Crystal; Theory; Remark; Result
cubic Rb2O(100)/tetragonal ZrO2(001) heterojunction; ML-r²SCAN+rVV10 with HSE06 band edges; -; hole barrier from Rb2O into ZrO2 4.6 eV
P63mc CdSe(11-20) on Cmcm InVO4(011); ML-r²SCAN+rVV10 with HSE06 band edges; -; hole barrier from CdSe into InVO4 2.3 eV
cubic Na2Se(110)/monoclinic ZrMo2O8(001) heterojunction; ML-r²SCAN+rVV10 with HSE06 band edges; -; hole barrier from Na2Se into ZrMo2O8 2.7 eV
rhombohedral Sr3V2O8(0001)/tetragonal Sm2O2Te(101) heterojunction; ML-r²SCAN+rVV10 with HSE06 band edges; 4f levels left out; hole barrier from Sr3V2O8 into Sm2O2Te -3.4 eV